Rough figures, taken from calculations and perturbed at random

1. m-HfO2, vacancy on the O sublattice with the N_O substitutional defect as its nearest neighbour: approximate HSE06 binding energy in the neutral charge state 2.98 eV
2. HfZrO4 (space group Pc), Sc at a site normally held by Hf next to Sc on the Hf sublattice, an ordered alloy: approximate HSE06 position of the 0/-2 level above the VBM 0.75 eV
3. 3C-SiC, complex of substitutional C on the Si sublattice and N substituting for C: approximate HSE06 binding energy (positive if they attract) (C_Si(0) + N_C(+1) + e⁻ → C_Si–N_C(0)) 0.82 eV
4. wurtzite AlN, Hf_Al substitution next to S on the N site: approximate HSE06 binding energy with the Fermi level at the valence band's top -0.34 eV
5. θ-Al2O3, N on O's site next to a vacancy of Al: approximate HSE06 (remark: N_O–v_Al(+2) can rearrange into a lower defect; N_O–v_Al can rearrange into a lower defect) E_C − ε(+2/+1) 4.35 eV
6. Si (space group Fd-3m), +1 state of interstitially diffusing K, diamond-cubic: approximate HSE06 migration barrier (in all three dimensions) 1.38 eV
7. SiO2, 0 state of interstitial S, α-quartz: approximate r2SCAN activation energy for migration (along [0 0 1]) 0.72 eV
8. wurtzite GaN, Be_Ga-Ca_Ga complex: approximate HSE06 binding energy of the pair in charge state -2 -0.73 eV
9. beta-Ga2O3 (space group C2/m), Ge-on-Ga substitution and one Ca atom in place of a host Ga atom on neighbouring sites: approximate HSE06 binding energy (positive if they attract) (Fermi level at the conduction band's bottom) 0.52 eV
10. h-BN, C_B substitutional defect next to the N vacancy: approximate HSE06 (remark: C_B–v_N can rearrange into a lower defect) charge-neutral pair binding energy 2.14 eV